| compound | space group | system | method | remark | result |
|---|---|---|---|---|---|
| InAs0.875P0.125–In0.3125Al0.3125Ga0.375As heterointerface, pseudomorphic on GaAs(110) | - | - | ML-HSE06+SOC | this method failed a lab check | CBM of the second layer relative to the first layer 0.60 eV |
| Cs2 F4 O2 W1 | #8 | - | ML-r2SCANh | - | ε_inf 2.42 |
| Ga1 In3 O6 | #206 | interstitial H | ML-r2SCAN with HSE06 band edges | further charges may be stable | donor level (1+/0) above E_v 2.71 eV |
| Sc2ZnCu5Sn2Au3 | C222 | - | ML-r2SCAN | - | plasma frequency ω_p 4.41 eV |
| Mg2La/β-Ga2O3 (010) Schottky junction | - | - | ML-r2SCAN | - | energy per unit interface area -4.06 J/m^2 |
| K1 Na3 O8 | #12 | - | ML-r2SCAN | - | CBM effective mass 5.3 m_0 |
| Gd3 N4 O8 Sn4 Y1 | #164 | (11-21) facet | an ML model of the study of adsorption in HSE06 (starting from r2SCAN's structures) | - | E_ads of H2O (HSE06) -1.18 eV |
| hexagonal Cr2AlC (10-10) contact to rhombohedral SrCN2 (01-12) | - | - | ML-r2SCAN+rVV10 with HSE06 band edges | this method failed a lab check | Schottky barrier to the conduction band 2.00 eV |
| FeVCu | Fmmm | (111) surface | ML-RPBE | - | H adsorption energy (RPBE) -0.63 eV |
| Mo (110)–1L-PbI2 interface | - | - | ML-r2SCAN+rVV10 with HSE06 band edges | this method failed a lab check | Schottky barrier to the conduction band 1.05 eV |
| Pt1 V1 | #51 | (101) facet | ML-r2SCAN | - | work function 4.47 eV |
| Hf5 Ru1 Ta4 | #123 | - | ML-r2SCAN | - | predicted bandgap 0.00 eV |